Predictions of a model fitted to DFT for known or invented materials

C$_{12}$H$_{13}$F$_3$N$_2$O$_5$ (P1) | ML-r2SCAN+rVV10 | effective mass (holes): 12.9 mₑ
CaMg$_7$Si$_4$ (P$\bar{4}$3m) | ML-r2SCAN | formation energy from the elements: -0.20 eV/atom